Approximate values: calculated results with some random noise added.

According to approximate r2SCAN, the segregation energy (from the interior of Si0.75Ge0.25) for interfacial Na_i in Si0.75Ge0.25/Si(001) (0.84×10¹⁴ cm⁻²) (remark: the alloy is an ordered stand-in) equals about -0.03 eV.
For S substituting for Ge in an amorphous Ti0.62(Si,Ge)0.38 contact film on Si0.5Ge0.5 (sample 1, site 10, 8 Ti and 1 Si neighbors), the shift of the electron barrier at the approximate r2SCAN (VASP, relaxed) level of theory is about 0.0 eV.
Method: approximate HSE06; property: binding energy (positive if they attract) (between neutral defects); structure: a Ta atom occupying a Sn lattice site complexed with a vacancy on the Sn sublattice in rutile O2Sn (P42/mnm, tetragonal) (remark: the host may rearrange around Ta_Sn–v_Sn(0); Ta_Sn–v_Sn can rearrange into a lower defect; v_Sn(0) can rearrange into a lower defect; the host may rearrange around v_Sn(0); v_Sn can rearrange into a lower defect); value: 3.56 eV.
The table lists the approximate r2SCAN migration barrier (in all three dimensions) for the Sb–vacancy pair moving on the As sublattice in ordered zinc-blende As2GaIn (singly positive) as 2.81 eV.
